Estimates, from a fitted model

Columns: ML-estimated volume per atom [Å³/atom]; ML-estimated thermal conductivity [W/(m K)]; ML-estimated highest zone-center phonon frequency [cm⁻¹]; ML-estimated bulk modulus [gigapascals]
SrH4NO5F, 10.47, 1.0, 3392, 31
Zn2Rh2Er, 16.76, 42, 240, 120
SrLiN, 17.35, 3.4, 611, 60
Cu2CdSe4S, 22.2, 1.3, 353, 54
C11H7Cl2OSe, 12.04, 2.3, 3261, 11
Lu2GeCl2, 25.2, 2.3, 265, 39
RbAlS2, 27.2, 1.7, 507, 25
NiAlLi2F7, 10.34, 3.1, 675, 72
ClHMn, 15.93, 3.6, 1122, 27
TbTmH4C6NO6, 10.97, 1.9, 3009, 48
VKBAs2HO9, 12.61, 1.8, 1644, 43
Bi5VSe10, 26.8, 0.60, 234, 41
CsHC4I2O4 (P1), 20.6, 1.5, 2809, 10
Zn2TiBr2O3, 18.61, 2.2, 836, 41
SnRbH4N3, 12.31, 2.7, 2851, 30
H4SClO, 12.84, 1.1, 2899, 12